These calculated values have been blurred a little, so none is exact

An O(i)-W(In) pair in c-indium oxide was studied in approximate HSE06 hybrid DFT, where its E_bind (neutral defects, positive means attraction) equals 3.46 eV.
Within approximate HSE06 hybrid DFT, S on N's site next to Sc on Al's site in wurtzite AlN (P63mc) is found to have an E_bind (S(N) (q = 0) + Sc(Al) (q = 0) ⇌ (S(N)-Sc(Al)) (q = 0), positive means attraction) of 0.54 eV.
Within approximate HSE06 hybrid DFT, a Mg(Ga)-C(N) pair in gallium nitride (GaN) is found to have an E_bind (C(N) (q = 0) + Mg(Ga) (q = -1) ⇌ (C(N)-Mg(Ga)) (q = -1), positive means attraction) of -0.11 eV.
The O–vacancy pair moving on the N sublattice in hexagonal boron nitride (q = +2) was studied in approximate r2SCAN meta-GGA (remark: The guest and the vacancy have formal charges of one sign, so they may repel, and be kept together only by the definition; At the highest saddle the closed shell isn't the lowest electronic state), where its E_mig within the (0 0 1) plane equals 5.33 eV.
Within approximate HSE06 hybrid DFT, a Ca(Zr)-Ca(Zr) pair in baddeleyite (zirconia) (remark: the host may rearrange around Ca_Zr–Ca_Zr(-2); the host may rearrange around Ca_Zr(0)) is found to have an E_bind (Ca(Zr) (q = -2) + Ca(Zr) (q = 0) ⇌ (Ca(Zr)-Ca(Zr)) (q = -2), positive means attraction) of 0.99 eV.
Within approximate HSE06 hybrid DFT, a Sr(Hf)-N(O) pair in ferroelectric orthorhombic hafnium oxide is found to have an E_bind (N(O) (q = +1) + Sr(Hf) (q = -2) ⇌ (N(O)-Sr(Hf)) (q = -1), positive means attraction) of 0.82 eV.
Diffusion of interstitial Sn in diamond-cubic carbon (q = +2) was studied in approximate r2SCAN meta-GGA (remark: r2SCAN's barrier changed by -0.55 eV from the smaller supercell to the larger, so it may not be converged in the cell's size; In r2SCAN a form with the displaced host atom further from the guest, or the host further rearranged, lies up to 0.5 eV below the lowest compact form), where its energy barrier for three-dimensional migration equals 3.87 eV.
A B(C)-B(C) pair in 4H-silicon carbide was studied in approximate HSE06 hybrid DFT, where its charge-state transition level (0/-1) referenced to the VBM equals 0.97 eV.